Surrogate-model predictions for materials that may not exist.

Crystal; Space group; System; Functional; Result
Ca2NbGa9; P4/mmm, #123; -; ML-r²SCAN; plasma frequency 4.87 eV
L-Mg2NF(100) covered by rock-salt KF(100); -; -; ML-r²SCAN+rVV10 with HSE06 band edges; valence offset (film less substrate) -4.97 eV
MnCo3Ga4 (011) surface; P2, #3; -; ML-r²SCAN+rVV10; work function 4.51 eV
AuCd3; P63/mmc; (11-20) surface; ML-r²SCAN; work function 4.16 eV